Estimated by a model fitted to DFT

| Formula | Method | Remark | Result |
|---|---|---|---|
| tetragonal dimolybdenum nitride (001)/tetragonal lead chlorofluoride (001) junction | estimated r2SCAN+rVV10 | this method failed a lab check: work of separation | separation work 0.8 J/m2 |
| Im-3m Mo(100) on Pm-3m TbMg(110) | estimated r2SCAN+rVV10 | - | separation work 3 J/m2 |
| cubic ruthenium aluminide (100)/cubic yttrium platinum antimonide (100) junction | estimated r2SCAN+rVV10 | this method failed a lab check: work of separation | separation work 3.25 J/m2 |
| cubic niobium-tin(110)/cubic neodymium monotelluride (100) junction | estimated r2SCAN+rVV10 | - | separation work 2.16 J/m2 |
| tetragonal tantalum dioxide (100)/cubic cobalt(111) junction | estimated r2SCAN+rVV10 | - | separation work 1.92 J/m2 |
| cubic chromium(100)/monoclinic Cu$_{2}$SiS$_{3}$(010) junction | estimated r2SCAN+rVV10 | this method failed a lab check: work of separation | separation work 2.36 J/m2 |
| hexagonal beryllium(0001)/rhombohedral Ba$_{2}$NF(10$\bar{1}$4) junction | estimated r2SCAN+rVV10 | this method failed a lab check: work of separation | separation work 1 J/m2 |
| R-3m Pt2Te3(0001) on Pnma PdGe(011) | estimated r2SCAN+rVV10 | - | separation work 0.82 J/m2 |
| sodium oxide (110) with a scandium(0001) overlayer | estimated r2SCAN+rVV10 | this method failed a lab check: a work of adhesion's change between two substrates | ideal work of separation (W$_{sep}$) 2.11 J/m2 |
| tetragonal dihafnium silicide (001)/tetragonal silver indium telluride (001) junction | estimated r2SCAN+rVV10 | this method failed a lab check: work of separation | separation work 2.55 J/m2 |
| rhombohedral zinc hexafluorostannate (01$\bar{1}$2)/tetragonal SrCu$_{2}$O$_{2}$(100) junction | estimated r2SCAN+rVV10 | - | separation work 0.7 J/m2 |
| orthorhombic barium magnesium fluoride (010)/rhombohedral NaHoS$_{2}$(10$\bar{1}$4) junction | estimated r2SCAN+rVV10 | - | separation work 0.7 J/m2 |
| R-3 MnTiO3(01-12) on Pmc21 AlGaN2(100) [wurtzite (11-20)] | estimated r2SCAN+rVV10 | - | separation work 3.21 J/m2 |
| P-3m1 Ag2F(10-10) on P6/mmm LaGa2(10-11) | estimated r2SCAN+rVV10 | - | separation work 2.52 J/m2 |
| cubic SrN$_{2}$O$_{6}$(110)/cubic copper(I) iodide (110) junction | estimated r2SCAN+rVV10 | - | separation work 0.32 J/m2 |
| tetragonal pentaniobium trisilicide (110)/cubic cesium hexachloroplumbate(IV) (110) junction | estimated r2SCAN+rVV10 | this method failed a lab check: work of separation | separation work 2.58 J/m2 |
| tetragonal SrNb$_{4}$O$_{6}$(001)/cubic copper disulfide (100) junction | estimated r2SCAN+rVV10 | - | separation work 1.7 J/m2 |
| tetragonal cadmium tin arsenide (101)/rhombohedral copper indium oxide (01$\bar{1}$2) junction | estimated r2SCAN+rVV10 | - | separation work 0.67 J/m2 |
| dimolybdenum carbide (101) with a calcium(111) overlayer | estimated r2SCAN+rVV10 | this method has passed no lab check, and failed one on pairs that react | ideal work of separation (W$_{sep}$) 2.43 J/m2 |
| trigonal AgScSe$_{2}$(0001)/hexagonal copper scandium oxide (10$\bar{1}$0) junction | estimated r2SCAN+rVV10 | - | separation work 0.64 J/m2 |
| trigonal lanthanum oxide (0001)/rhombohedral sodium yttrium sulfide (10$\bar{1}$1) junction | estimated r2SCAN+rVV10 | - | separation work 0.92 J/m2 |
| orthorhombic molybdenum digermanide (001)/silicon carbide (110) [F$\bar{4}$3m] junction | estimated r2SCAN+rVV10 | this method failed a lab check: work of separation | separation work 3.08 J/m2 |
| cubic palladium diarsenide (100)/hexagonal vanadium aluminum carbide (0001) junction | estimated r2SCAN+rVV10 | - | separation work 3.58 J/m2 |
| tantalum nitride (10$\bar{1}$0) [P$\bar{6}$2m]/tetragonal Cu$_{2}$ZnSiTe$_{4}$(103) junction | estimated r2SCAN+rVV10 | this method failed a lab check: work of separation | separation work 2.19 J/m2 |